ML estimates (not calculations)

BaCu2S4 (space group P42/mnm) was studied in ML-r2SCAN meta-GGA, where its plasma frequency equals 2.00 eV.

Within ML-r2SCAN meta-GGA, an amorphous SiO2/HfO2 stack with an oxide layer whose cations are 50% lutetium and 50% niobium (remark: a learned potential made the glass; this method failed a lab check; the HfO2 is largely crystalline) is found to have a threshold-voltage change (ΔV_TH) of -0.066 V.

Within ML-r2SCAN meta-GGA, Ba5GeSi2 (space group I4/mcm) is found to have a ρ(300 K) of 174 uOhm cm.

the rhodium(111)–lanthanum phosphate (001) (monazite type) interface was studied in ML-r²SCAN+rVV10 with HSE06 band edges, where its Φ_Bn equals 3.67 eV.